# ML estimates for known or invented materials (not simulated directly)

Calculations on an isolated Si impurity in α-wolfram with ML-DFT (r2SCAN) yield a ΔH_sol (elemental solute reference) of 0.5 eV. With an ML model of the study of adsorption in HSE06+D4 (starting from r2SCAN's structures), we obtain for a titanium disilicide(3 1 1) slab in Fddd an energy change on fluorine adsorption using the HSE06 hybrid functional with Grimme's D4 dispersion of -1.9 eV.